Task: estimate the ML-HSE06 + spin-orbit coupling result for the Ga$_{0.875}$In$_{0.125}$As/In$_{0.4375}$Al$_{0.5625}$As$_{0.9375}$P$_{0.0625}$ interface, coherently strained to (001)-oriented GaAs (remark: this method failed a lab check).
Answer: ΔE$_{c}$ (In$_{0.4375}$Al$_{0.5625}$As$_{0.9375}$P$_{0.0625}$ relative to In$_{0.125}$Ga$_{0.875}$As) 0.4 eV

Task: estimate the ML-r2SCAN with HSE06's shift result for amorphous AlScO$_{x}$N$_{y}$ (Al:Sc = 86:14, O:N = 21:79) (remark: a learned potential made the glass; this method failed a lab check).
Answer: estimated Tauc bandgap E$_{g}$ 3.9 eV

Q: What does ML-r2SCAN+rVV10 give for the neutral point defect V$_{Mg}$ in Mg3 S5 Sr2 in #58 (at the Mg-rich extreme)?
A: The defect formation enthalpy ΔH$_{f}$ is 5.1 eV.

Q: What does ML-HSE06 + spin-orbit coupling give for AlP/GaAs0.5P0.5 on GaAs(001) (remark: this method failed a lab check)?
A: The ΔE$_{v}$ (AlP relative to GaAs$_{0.5}$P$_{0.5}$) is -0.8 eV.

Task: estimate the ML-r2SCAN+rVV10 result for Al2 Mg1 Se3 Te1 in #8.
Answer: effective mass of a hole (m*$_{h}$) 1.0 m_e

Q: What does ML-r2SCAN with hybrid band edges give for a-Ta$_{0.9}$Al$_{0.1}$O$_{2.4}$/4H-SiC (remark: a learned potential made the glass; this method failed a lab check)?
A: The conduction band discontinuity (Ta$_{0.9}$Al$_{0.1}$O$_{2.4}$ relative to 4H-SiC) is 0.3 eV.

Q: What does ML-HSE06 + spin-orbit coupling give for the InP$_{0.8125}$As$_{0.1875}$/Al$_{0.1875}$In$_{0.8125}$As interface, coherently strained to (110)-oriented Hg$_{0.25}$Mg$_{0.75}$Se (remark: this method failed a lab check)?
A: The ΔE$_{v}$ (InAs$_{0.1875}$P$_{0.8125}$ relative to In$_{0.8125}$Al$_{0.1875}$As) is -0.2 eV.

Task: estimate the ML-r2SCAN meta-GGA result for V2Co2GaSb in I-42d.
Answer: shear modulus 82 GPa

Task: estimate the ML-r2SCAN meta-GGA result for amorphous SiAlCaO$_{x}$N$_{y}$ (Si:Al:Ca = 53:34:13, O:N = 59:41) (remark: a learned potential made the glass).
Answer: dielectric constant κ (static) 9

Task: estimate the ML-r2SCAN meta-GGA result for Li1 Nb1 Th1 in #67.
Answer: ΔE$_{f}$ 0.1 eV atom⁻¹

Task: estimate the ML-r2SCAN meta-GGA result for BaGa2Si2 in Cmcm.
Answer: Drude plasma energy ħΩ_p 2.4 eV

Q: What does ML-r2SCAN with hybrid band edges give for a-Si$_{0.8}$Nd$_{0.2}$O$_{1.9}$/Ge (remark: a learned potential made the glass; this method failed a lab check; 4f levels left out)?
A: The conduction band discontinuity (Si$_{0.8}$Nd$_{0.2}$O$_{1.9}$ relative to Ge) is 3.9 eV.

Task: estimate the ML-r2SCAN meta-GGA result for the largely disordered Ca$_{3}$V–a-Al$_{2}$O$_{3}$ interface (remark: a learned potential made the glass).
Answer: unrelaxed W$_{sep}$ 3.5 J m⁻²

Task: estimate the ML model of a dielectric-dependent hybrid + spin-orbit coupling result for the β-Ga$_{2}$O$_{3}$/β-AlGa$_{0.75}$In$_{0.25}$O$_{3}$ interface, coherently strained to (001)-oriented β-In$_{0.25}$Ga$_{1.75}$O$_{3}$ (remark: this method failed a lab check).
Answer: ΔE$_{c}$ (β-AlIn$_{0.25}$Ga$_{0.75}$O$_{3}$ relative to β-Ga$_{2}$O$_{3}$) 0.5 eV

Task: estimate the ML-r2SCAN meta-GGA result for the (001) Al2 Cu2 Se3 Te1 surface in #5.
Answer: surface energy σ 0.4 J m⁻²

Task: estimate the ML-r2SCAN meta-GGA result for amorphous B$_{26}$Co$_{59}$La$_{15}$ (remark: a learned potential made the glass).
Answer: formation energy E$_{f}$ 0.0 eV atom⁻¹

Q: What does ML-r2SCAN meta-GGA give for Sr3CaAs2N in Immm?
A: The electron-phonon resistivity at 300 K is 98 μΩ-cm.

Q: What does ML-r2SCAN meta-GGA give for F6 In1 Rh1 in #2 (evaluated at temperature T = 300 K)?
A: The isotopically pure lattice thermal conductivity is 7 W/m-K.

Task: estimate the ML-r2SCAN meta-GGA result for the crystalline MoPd–a-SiO$_{2}$ interface (remark: a learned potential made the glass; this method failed a lab check).
Answer: effective gate work function φ$_{m}$,eff 4.5 eV

Q: What does an ML model of the study of adsorption in HSE06 (starting from r2SCAN's structures) give for the (100) Co1 Ga1 Ge2 surface in #129?
A: The adsorption energy E$_{ads}$ of Cl at the HSE06 level is -0.9 eV.

Task: estimate the ML-r2SCAN+rVV10 result for 2L-NiAsS (remark: this method failed a lab check).
Answer: W$_{sep}$ 0.49 J m⁻²

Task: estimate the ML-r2SCAN+rVV10 result for amorphous Cr85P10Al5 oxide (remark: a learned potential made the glass).
Answer: formation energy E$_{f}$ -2.1 eV atom⁻¹

Q: What does ML-r2SCAN+U and HSE06 give for LiCeP4O12 in C2/c?
A: The ε$_{inf}$ is 2.5.

Task: estimate the ML-DD-RSH-CAM with spin-orbit coupling result for Ca2PaP3 in C2/c.
Answer: estimated band-gap energy 1.3 eV